Crystal & Theory & Remark & Threshold shift [V] \\
\hline
amorphous SiO2/HfO2 with an oxide layer of 50% Ga and 50% Ba & ML-r²SCAN & a learned potential made the glass; this method failed a lab check; the HfO2 is largely crystalline & -0.750 \\
amorphous SiO$_2$/HfO$_2$ gate stack with 75% Tb–25% Eu oxide dipole layer & ML-r²SCAN & a learned potential made the glass; this method failed a lab check; the HfO2 is largely crystalline & -0.424 \\
amorphous SiO$_2$/HfO$_2$ gate stack with 50% Nd–50% Lu oxide dipole layer & ML-r²SCAN & a learned potential made the glass; this method failed a lab check; the HfO2 is largely crystalline & -0.416 \\
amorphous SiO$_2$/HfO$_2$ gate stack with 50% Na–50% W oxide dipole layer & ML-r²SCAN & a learned potential made the glass; this method failed a lab check; the HfO2 is largely crystalline & -1.008 \\
amorphous SiO$_2$/HfO$_2$ gate stack with 50% C–50% La oxide dipole layer & ML-r²SCAN & a learned potential made the glass; this method failed a lab check; the HfO2 is largely crystalline & -0.609 \\
amorphous SiO$_2$/HfO$_2$ gate stack with 50% Ge–50% V oxide dipole layer & ML-r²SCAN & a learned potential made the glass; this method failed a lab check; the HfO2 is largely crystalline & -0.179 \\
amorphous SiO2/HfO2 with an oxide layer of 50% Dy and 50% Ta & ML-r²SCAN & a learned potential made the glass; this method failed a lab check; the HfO2 is largely crystalline & -0.175 \\
amorphous SiO$_2$/HfO$_2$ gate stack with 75% V–25% Pr oxide dipole layer & ML-r²SCAN & a learned potential made the glass; this method failed a lab check; the HfO2 is largely crystalline & -0.302 \\
amorphous SiO$_2$/HfO$_2$ gate stack with 75% Pa–25% Nb oxide dipole layer & ML-r²SCAN & a learned potential made the glass; this method failed a lab check; the HfO2 is largely crystalline & -0.199 \\
amorphous SiO$_2$/HfO$_2$ gate stack with 75% Pm–25% Dy oxide dipole layer & ML-r²SCAN & a learned potential made the glass; this method failed a lab check; the HfO2 is largely crystalline & -0.515 \\
amorphous SiO$_2$–HfO$_2$ dielectric stack whose indium oxide interlayer contains 10.9×10¹⁴ cations per square centimetre & ML-r²SCAN & a learned potential made the glass; this method failed a lab check; the HfO2 is largely crystalline & -0.168 \\
amorphous SiO2/HfO2 with an oxide layer of 75% Ba and 25% Ho & ML-r²SCAN & a learned potential made the glass; this method failed a lab check; the HfO2 is largely crystalline & -1.149 \\
amorphous SiO2/HfO2 with an oxide layer of 50% Lu and 50% Zr & ML-r²SCAN & a learned potential made the glass; this method failed a lab check; the HfO2 is largely crystalline & -0.143 \\
amorphous SiO$_2$/HfO$_2$ gate stack with 75% Sr–25% Ga oxide dipole layer & ML-r²SCAN & a learned potential made the glass; this method failed a lab check; the HfO2 is largely crystalline & -0.889 \\
amorphous SiO$_2$/HfO$_2$ gate stack with 75% Pr–25% Nb oxide dipole layer & ML-r²SCAN & a learned potential made the glass; this method failed a lab check; the HfO2 is largely crystalline & -0.463 \\
amorphous SiO$_2$/HfO$_2$ gate stack with 75% Sm–25% Pr oxide dipole layer & ML-r²SCAN & a learned potential made the glass; this method failed a lab check; the HfO2 is largely crystalline & -0.529 \\
amorphous SiO2/HfO2 with an oxide layer of 75% Ga and 25% V & ML-r²SCAN & a learned potential made the glass; this method failed a lab check; the HfO2 is largely crystalline & 0.076 \\
amorphous SiO$_2$/HfO$_2$ gate stack with 50% Ca–50% Ti oxide dipole layer & ML-r²SCAN & a learned potential made the glass; this method failed a lab check; the HfO2 is largely crystalline & -0.442 \\
amorphous SiO2/HfO2 with an oxide layer of 50% Ra and 50% Th & ML-r²SCAN & a learned potential made the glass; this method failed a lab check; the HfO2 is largely crystalline & -0.789 \\
amorphous SiO$_2$/HfO$_2$ gate stack with 50% Ga–50% Ra oxide dipole layer & ML-r²SCAN & a learned potential made the glass; this method failed a lab check; the HfO2 is largely crystalline & -0.662 \\
amorphous SiO$_2$/HfO$_2$ gate stack with 75% Sc–25% U oxide dipole layer & ML-r²SCAN & a learned potential made the glass; this method failed a lab check; the HfO2 is largely crystalline & -0.141 \\
amorphous SiO$_2$–HfO$_2$ dielectric stack whose thulium oxide interlayer contains 10.9×10¹⁴ cations per square centimetre & ML-r²SCAN & a learned potential made the glass; this method failed a lab check; the HfO2 is largely crystalline & -0.244 \\
amorphous SiO$_2$/HfO$_2$ gate stack with 75% Ba–25% In oxide dipole layer & ML-r²SCAN & a learned potential made the glass; this method failed a lab check; the HfO2 is largely crystalline & -1.149 \\
amorphous SiO$_2$/HfO$_2$ gate stack with 50% Ta–50% Sn oxide dipole layer & ML-r²SCAN & a learned potential made the glass; this method failed a lab check; the HfO2 is largely crystalline & -0.164 \\